Estimated by a model fitted to DFT

At the ML-HSE06 level, a nearest-neighbor pair of a Zr_Al substitution and Li on the Al site in α-Al2O3 shows a binding energy (positive if they attract) (Li_Al(+1) + Zr_Al(+1) → Li_Al–Zr_Al(+2)) of 0.08 eV.
At the ML-estimated HSE06 level, the P-on-Ga substitution and a single Nb atom replacing Ga on neighbouring sites in wurtzite GaN (P63mc) shows a pair binding energy for a Fermi level at the conduction band's bottom of 0.79 eV.
According to ML-predicted HSE06, Hf at a Ga site beside As substituting for Ga in cubic GaAs has a binding energy (positive if they attract) (between neutral defects) of 0.23 eV.
According to estimated HSE06, N on O's site next to interstitial Be in monoclinic HfO2 has a binding energy (Fermi level at mid-gap) of 1.26 eV.
At the ML-estimated HSE06 level, a defect pair of a Ni interstitial and a vanadium interstitial in Si shows a pair binding energy for Ni_i× + vanadium_i•• ⇌ (Ni_i-vanadium_i)•• (positive means attraction) of 0.19 eV.
According to ML-predicted HSE06, Be on In's site next to Se on O's site in bixbyite In2O3 has a E_B (neutral) of 1.53 eV.
According to estimated HSE06, a hydrogen interstitial beside barium replacing a hafnium atom in hafnon, HfSiO4 has a binding energy (positive if they attract) (Ba_Hf(-2) + H_i(-1) → Ba_Hf–H_i(-3)) of -0.34 eV.
At the ML-predicted HSE06 level, a complex of C on the O sublattice and the O monovacancy at nearest-neighbour separation in tetragonal rutile SnO2 shows a complex binding energy for total charge 0 of 1.47 eV.
At the ML-predicted HSE06 level, a complex of Cl substituting for C and a Na interstitial in 4H-SiC shows a binding energy (positive if they attract) (Cl_C(0) + Na_i(+1) → Cl_C–Na_i(+1)) of 0.6 eV.
At the ML-estimated HSE06 level, Se on O's site next to interstitial Cu in α-quartz SiO2 shows a fixed-charge binding energy (q = +2) of 0.13 eV.
According to ML-HSE06, a Li_B substitution next to interstitial C in hexagonal BN has a binding energy of the neutral pair of 4.22 eV.
According to surrogate HSE06, O at a site normally held by N immediately neighbouring Na occupying one Al site in wurtzite AlN (P63mc) has a binding energy (attraction positive) for Na_Al(0) + O_N(+1) → Na_Al–O_N(+1) of 1.21 eV.